{"compound": "PdTi3O8", "space_group": "P1, No. 1", "system": "at T = 300 K", "method": "ML-DFT-r2SCAN", "lattice thermal conductivity without isotope scattering [W/(m·K)]": 6.9}
{"compound": "(31-2) Sc4B2C5 surface", "space_group": "C2/m, No. 12", "method": "ML-DFT-r2SCAN", "work function Φ [eV]": 3.76}